Machine-learning estimates for known or invented materials (not simulated directly).

When Ba3Ga2ZrO8 (P-3m1) is calculated with ML-r2SCAN, the hole mass is 5 m_e.
When orthorhombic BaYAuSe2S (#63) is calculated with ML-r²SCAN+rVV10, the hole mass is 0.6 m_e.
We ran ML-r2SCAN on rhombohedral BaPdF6 (#148) and found that its hole mass is 7 m_e.
We ran ML-r²SCAN+rVV10 on tetragonal C10H6Br4O2HgN2 (#117) and found that its hole mass is 4 m_e.
We ran ML-r2SCAN on orthorhombic Sr4SbAs3F20 (#57) and found that its hole mass is 13 m_e.
We ran ML-r²SCAN+rVV10 on tetragonal ordered Rb0.5Na0.5TlCl4 (#82) and found that its hole mass is 7 m_e.
When monoclinic Ca6PtS5 (#12) is calculated with ML-r²SCAN+rVV10, the hole mass is 1.6 m_e.
We ran ML-r2SCAN on hexagonal Ca4CuP3 (#194) and found that its hole mass is 0.5 m_e.
We ran ML-r2SCAN on trigonal InSb3W7O27 (#156) and found that its hole mass is 7 m_e.
We ran ML-r²SCAN+rVV10 on trigonal Cs3(HF2)F2 (#163) and found that its hole mass is 8 m_e.
When orthorhombic CsTlPbCl4 (#47) is calculated with ML-r²SCAN+rVV10, the hole mass is 0.5 m_e.
We ran ML-r²SCAN+rVV10 on monoclinic Cs2Ag2NpTe4 (#12) and found that its hole mass is 0.9 m_e.
When rhombohedral Be2SbAsTe4 (#161) is calculated with ML-r²SCAN+rVV10, the hole mass is 0.4 m_e.
We ran ML-r²SCAN+rVV10 on orthorhombic AgLuMgS3 (#63) and found that its hole mass is 0.9 m_e.
We ran ML-r2SCAN on Rb6Sn3Te2O14 (P1) and found that its hole mass is 7 m_e.
When hexagonal MgH2 (#194) is calculated with ML-r2SCAN, the hole mass is 0.8 m_e.
When rhombohedral GeSe (#160) is calculated with ML-HSE06 with spin-orbit coupling where it matters, averaged at 300 K, the mean hole mass in HSE06 is 0.24 mₑ.
When Lu3NbO7 (P-1) is calculated with ML-r2SCAN, the hole mass is 2.8 m_e.
When orthorhombic MnSn2TaO8 (#65) is calculated with ML-r²SCAN+U, the hole mass is 4 m_e.
We ran ML-r²SCAN+U on monoclinic Ba2Sr4Ni9O24 (#12) and found that its hole mass is 7 m_e.
We ran ML-r²SCAN+rVV10 on monoclinic In2SnI2Br2 (#12) and found that its hole mass is 0.5 m_e.
When rhombohedral Sr4CaMn2WO12 (#160) is calculated with ML-r²SCAN+U, the hole mass is 3.2 m_e.
We ran ML-r²SCAN+U on MnHf(VO4)2 (I-4m2) and found that its hole mass is 6 m_e.
We ran ML-r²SCAN+U on monoclinic Sr4MnV6O16 (#8) and found that its hole mass is 7 m_e.